Estimated by a model fitted to DFT

## GaAs (111)A/CeO$_2$ (111) junction
ML-predicted r2SCAN+rVV10 results
work of separation: 1.45 J/m²

## TiGa$_3$ (112)/Ru$_7$B$_3$ (10$\bar{1}$0) junction
ML-predicted r2SCAN+rVV10 results
work of separation: 3.94 J/m²

## Bi$_2$OS$_2$ (001)/LiC (112) junction
ML-predicted r2SCAN+rVV10 results
work of separation: 0.6 J/m²

## Fm-3m InTe(100) on P4/nmm LaOF(100)
ML-predicted r2SCAN+rVV10 results
remark: this method failed a lab check: work of separation
work of separation: 0.54 J/m²

## Mo$_3$Ge (111)/MoSe$_2$ (0001) junction
ML-predicted r2SCAN+rVV10 results
remark: this method failed a lab check: work of separation
work of separation: 1.31 J/m²

## Co$_2$FeAl (110)/GaAs (110) junction
ML-predicted r2SCAN+rVV10 results
remark: this method failed a lab check: work of separation
work of separation: 2.2 J/m²

## Cu (100)/MgCu$_2$ (111) junction
ML-predicted r2SCAN+rVV10 results
work of separation: 3.24 J/m²

## Fe$_3$Si (111)/NbRh$_3$ (111) junction
ML-predicted r2SCAN+rVV10 results
work of separation: 4.34 J/m²

## Pm-3n Nb3Sn(110) on Pm-3m FeRh(110)
ML-predicted r2SCAN+rVV10 results
work of separation: 4.41 J/m²

## FeNi$_3$ (100)/BaI$_2$ (100) junction
ML-predicted r2SCAN+rVV10 results
remark: this method failed a lab check: work of separation
work of separation: 0.82 J/m²

## Nb (111)/Co$_2$MnGe (111) junction
ML-predicted r2SCAN+rVV10 results
work of separation: 4.73 J/m²

## Al (100)/ZrSiO$_4$ (100) junction
ML-predicted r2SCAN+rVV10 results
remark: this method failed a lab check: work of separation
work of separation: 0.92 J/m²

## HfN (100)/Nb$_3$B$_4$ (101) junction
ML-predicted r2SCAN+rVV10 results
work of separation: 3.36 J/m²

## HoS (100)/SiC (100) [F$\bar{4}$3m] junction
ML-predicted r2SCAN+rVV10 results
remark: this method failed a lab check: work of separation
work of separation: 2.51 J/m²

## Na (110)/CsCuO (100) junction
ML-predicted r2SCAN+rVV10 results
remark: this method failed a lab check: work of separation
work of separation: 0.49 J/m²

## Ni$_2$Si (100)/K$_2$S$_3$ (010) junction
ML-predicted r2SCAN+rVV10 results
remark: this method failed a lab check: work of separation
work of separation: 1.91 J/m²